Rough figures, taken from calculations and perturbed at random.

Note that the approximate r2SCAN energy to transfer the dopant from the In0.5Al0.5P interior to the interface for Sb in place of P at the interface of In0.5Al0.5P on In0.5Ga0.5P(001) (1.55×10¹⁴ per cm²) is -0.18 eV.
For the lowest calculated energy vs. the NN pair (charge -4, separation 4.54 Å) of Ca on Hf's site next to Sr on Hf's site in monoclinic HfO2 (P21/c), approximate r2SCAN yields about -0.22 eV.
Going by approximate HSE06, the pairing energy (neutral defects, isolated defects minus complex) for a Zr-site vacancy neighboring Hf on the Zr site in baddeleyite (zirconium dioxide) (remark: the host may rearrange around Hf_Zr–v_Zr(0); Hf_Zr–v_Zr can rearrange into a lower defect; the host may rearrange around v_Zr(0); v_Zr can rearrange into a lower defect) should be about -0.14 eV.
Modelling interstitial copper at the interface of Si0.5Ge0.5 grown on (001)-oriented silicon (areal density 1.69 × 10¹⁴ cm⁻²) (remark: another sort of site lies lower; the alloy is an ordered stand-in) with approximate r2SCAN, one finds that the energy change on moving the impurity from bulk silicon to the interface is 0.0 eV.
The metastable ε(+1/0) − Ev for Si on the Ga site neighboring O on the As site in GaAs (gallium(III) arsenide), according to approximate HSE06, is 0.39 eV.
Note on the Ag4SiO4(110) [P42/n]/Si2N2O(110) [Cmc21] interface: valence-band edge of Ag4SiO4 above that of Si2N2O with approximate r2SCAN+rVV10 with HSE06 band edges is about 1.2 eV.
Going by approximate r2SCAN, the migration barrier in all three dimensions for interstitial Pd (Pd_i) diffusion in MgO (magnesia) (doubly positive) should be 0.89 eV.
